Neural-network predictions for possibly hypothetical materials (not first-principles results).

| crystal | space group | method | ε_s |
|---|---|---|---|
| monoclinic AlRhV2O8 | C2/m, #12 | ML-r²SCAN+U, with HSE06's ε∞ | 10 |
| orthorhombic Ca2MgSb2 | Cmc2_1, #36 | ML-r²SCAN and r²SCAN+rVV10 | 16 |